Rough figures, taken from calculations and perturbed at random

Compound & Symmetry & Case & Theory & Remark & Result \\
\hline
SiGe, ordered as zinc blende (the real alloy is random) & - & Sb_Si-V_Ge complex & approximate HSE06 & Sb_Si–v_Ge(+1) can rearrange into a lower defect; Sb_Si–v_Ge(0) can rearrange into a lower defect; Sb_Si–v_Ge can rearrange into a lower defect; at or just beyond a band edge in HSE06 & transition level above valence band (+1/0) -0.49 eV \\
HfO2 & Pca21 & Y in place of one Hf atom beside substitutional Al on the Hf sublattice & approximate HSE06 & the host may rearrange around Al_Hf–Y_Hf(+2); the host may rearrange around Al_Hf–Y_Hf(+1) & transition level for +2/+1 relative to the VBM -0.09 eV \\
4H-SiC & - & C vacancy beside F at a C site & approximate HSE06 & at or just beyond a band edge in HSE06 & E(+4/+3) − E_VBM 0.38 eV \\
hexagonal BN & - & nitrogen at a boron site & approximate HSE06 & - & +1/0 level relative to the VBM 1.59 eV \\